# Approximate values from a learned model for possibly hypothetical materials (not calculations)

compound	symmetry	functional	mean electron effective mass [m_e]
Cu₂Fe₃Nb(AsO₄)₆	P1, #1	ML-r²SCAN+U	20.2
CuCoSi4O10	Ccce	ML-r²SCAN+U	13.0
Sr3P9ClO24	Pmn21	ML-r2SCAN	0.62
NaOsO₂F₂	P2₁/c, #14	ML-r2SCAN	2.20